Estimates for ideal, clean interfaces

We ran ML-r2SCAN+rVV10 on R-3m B6P(10-11)/Imma BaPbO3(100) and found that its work of separation (WoS) is 4 J/m^2.
We ran ML-r2SCAN+rVV10 on P-62m Pd2Ge(11-21)/Pnna SnWO4(010) (remark: this method failed a lab check: work of separation) and found that its work of separation (WoS) is 1 J/m^2.
When P-3m1 HfTe2(0001) on P63mc CdS(10-10) is calculated with ML-r2SCAN+rVV10 (remark: this method failed a lab check: work of separation), the work of separation (WoS) is 0.3 J/m^2.
We ran ML-r2SCAN+rVV10 on P6/mmm NbAu2(10-10)/P4/mmm Sr2Nb5O9(001) and found that its work of separation (WoS) is 2.5 J/m^2.
When the interface between Be(0001) and YVO4(110) (zircon type) is calculated with ML-r2SCAN+rVV10 (remark: this method failed a lab check: a work of adhesion's change between two substrates), the interfacial cleavage energy is 1 J/m^2.
We ran ML-r2SCAN+rVV10 on Pnma Cr3C2(001)/Fd-3m ZrMo2(111) and found that its work of separation (WoS) is 5.5 J/m^2.
We ran ML-r2SCAN+rVV10 on Fm-3m Th(111)/P4_2/mnm SnO2(100) (remark: this method failed a lab check: work of separation) and found that its work of separation (WoS) is 5 J/m^2.
We ran ML-r2SCAN+rVV10 on Pnma Co2Si(100)/Fm-3m Au(110) and found that its work of separation (WoS) is 3 J/m^2.
When I4/mcm TiSb2(112)/P6_3/mmc InSe(0001) is calculated with ML-r2SCAN+rVV10 (remark: this method failed a lab check: work of separation), the work of separation (WoS) is 0.4 J/m^2.
We ran ML-r2SCAN+rVV10 on Fm-3m Ag(110)/Pna2_1 ZnCl2(010) (remark: this method failed a lab check: work of separation) and found that its work of separation (WoS) is 0.7 J/m^2.
We ran ML-r2SCAN+rVV10 on Pm-3m YZn(100)/Pm-3m LaPb3(111) and found that its work of separation (WoS) is 2 J/m^2.
We ran ML-r2SCAN+rVV10 on C2/m NbAs2(10-1) on P63/mmc Hf3Al3C5(0001) and found that its work of separation (WoS) is 2.5 J/m^2.